Rough figures, taken from calculations and perturbed at random.

For a complex of a C vacancy and antisite Si on the C sublattice (V_C–Si_C) in 4H-CSi (P63mc) (remark: Si_C–v_C(-2) can rearrange into a lower defect; Si_C–v_C can rearrange into a lower defect), approximate r²SCAN gives the E(2-/-) - E_VBM as 2.82 eV.
Based on approximate dielectric-dependent hybrid+SOC, the conduction band offset Ec(Ba0.5Pb0.5SnO3) − Ec(SrZrO3) for the junction between strontium zirconate and BaxPb1−xSnO3 (x = 0.5) on SrZrO3(001) (remark: this method failed a lab check: barrier for electrons) is estimated at -2.40 eV.
Based on approximate r²SCAN, the 2D migration barrier in the (0 0 1) plane for Si diffusing interstitially in OZn (P63mc, wurtzite, q = +4) is estimated at about 2.28 eV.
The approximate HSE value of the pair binding energy (Zr_Si (q = 0) + Na_i (q = -1) ⇌ (Zr_Si–Na_i) (q = -1), energy cost of separating the pair) for a complex of Na in an interstitial position and substitutional Zr on the Si site (Na_i–Zr_Si) in α-quartz O2Si (P3221) (remark: the host may rearrange around Zr_Si–Na_i(-1); the host may rearrange around Na_i(-1)) is about 1.66 eV.
In the approximate HSE description of a complex of Be in an interstitial position and substitutional Sc on the Ga site (Be_i–Sc_Ga) in wurtzite GaN, the pair binding energy (neutral pair from neutral constituents, energy cost of separating the pair) is 0.4 eV.
The entry for Ti migration by the vacancy mechanism in MgO (Fm-3m, rock-salt, on Mg's site, paired with a vacancy of Mg, charge 0) records the approximate r²SCAN migration energy (Em) for three-dimensional transport as 2.70 eV.
Method: approximate r2SCAN+rVV10 with HSE06 band edges; property: valence band offset Ev(MoS2) − Ev(In2Se3-oct); structure: In2Se3-oct on MoS2 (remark: this method failed a lab check: barrier for holes); value: 0.8 eV.
The value we adopt for the approximate HSE 2D migration barrier in the (1 0 0) plane of Mn diffusing interstitially in HfO2 (P21/c, monoclinic, q = +3, unpaired electrons: 4) is 2.84 eV.
